ML-HSE06 hybrid DFT predicts that SrTlInHg$_{2}$Se$_{5}$ [P$\bar{1}$, no. 2] has a predicted energy band gap of 1.87 eV.
ML-r2SCAN+rVV10 predicts that RuAl$_{2}$(001) (Fddd) on top of La$_{4}$Ti$_{3}$O$_{12}$(10$\bar{1}$4) (R$\bar{3}$) (remark: this method failed a lab check) has a separation work of 1.38 J/m2.
ML-r2SCAN+rVV10 with HSE06 band edges predicts that single-layer lead iodide on a titanium diselenide electrode (remark: this method failed a lab check) has an electron barrier height of 1.26 eV.
ML-r2SCAN meta-GGA predicts that a-Ta$_{0.69}$Si$_{0.16}$Mg$_{0.15}$O$_{1.793}$N$_{0.268}$ (remark: a learned potential made the glass) has a formation energy of -2.66 eV per atom.
ML-r2SCAN meta-GGA predicts that CoMn$_{3}$O$_{8}$ [P$\bar{6}$2c, no. 190] has a hole mass of 6.7 m₀.
ML-r2SCAN meta-GGA gives Co$_{12}$Pt$_{17}$(110) [I$\bar{4}$3m, no. 217] a surface energy σ of 1.84 J/m2.
ML-r2SCAN+U and HSE06 predicts that BNbO$_{4}$ [Cmmm, no. 65] has a static relative permittivity of 49.5.
ML-r2SCAN meta-GGA predicts that Ti5Cu2S10 [P3m1] has a predicted energy band gap of 0.00 eV.
ML-r2SCAN meta-GGA gives SrAg$_{2}$Au$_{4}$ [Pmm2, no. 25] a compression modulus of 88 GPa.
ML-r2SCAN+rVV10 gives CuPd(110) on La-ended La2SiO5(010) (X1 oxyorthosilicate structure) (remark: this method failed a lab check) an ideal work of separation (W$_{sep}$) of 1.04 J/m2.
ML-r2SCAN meta-GGA predicts that TaNb$_{2}$N$_{5}$(10$\bar{1}$) [C2/m, no. 12] has an E$_{vac}$ − E$_{VBM}$ of 5.57 eV.
ML-r2SCAN meta-GGA gives Mg$_{3}$IrCu(011) [Cmcm, no. 63] a vacuum work function of 3.50 eV.
ML-r2SCAN meta-GGA gives a dilute Sb solute in Ag [Fm-3m] an enthalpy of dissolution of the solute from its elemental form of 0.23 eV.
an ML model of a dielectric-dependent hybrid + SOC gives SrSn0.75Ge0.25O3/BiAl0.25Sc0.75O3 on SrTiO3(001) (remark: this method failed a lab check) a conduction band discontinuity ΔE$_{c}$ (positive if higher in BiAl$_{0.25}$Sc$_{0.75}$O$_{3}$) of 0.73 eV.
ML-r2SCAN+rVV10 predicts that K$_{2}$BeSiS$_{4}$(010) [C2, no. 5] has a surface energy σ of 0.31 J/m2.
ML-HSE06 + SOC predicts that In$_{x}$Ga$_{1-x}$As (x = 0.6875)/In$_{0.3125}$Al$_{0.6875}$As$_{0.875}$P$_{0.125}$, strained to AlAs$_{0.5}$Sb$_{0.5}$ (110) (remark: this method failed a lab check) has a conduction band discontinuity ΔE$_{c}$ (positive if higher in In$_{0.3125}$Al$_{0.6875}$As$_{0.875}$P$_{0.125}$) of 0.76 eV.